Estimated by a model fitted to DFT

estimated HSE06 run on monoclinic ZrO2, Te substituting for O beside Si substituting for Zr finished: association energy for Si_Zr(0) + Te_O(+2) → Si_Zr–Te_O(+2) = 2.15 eV
ML-HSE06 run on zircon (ZrSiO4), vacancy of Zr next to interstitial Be finished: binding energy (positive if they attract) (v_Zr(-3) + Be_i(+2) → v_Zr–Be_i(-1)) = 4.64 eV